Estimates from a network trained on simulations for materials that may not exist (not first-principles results).

ML-RPBE run on TiRh5As in P4/mmm, (001) surface finished: energy of hydrogen adsorption with the revised Perdew–Burke–Ernzerhof (RPBE) functional = -0.45 eV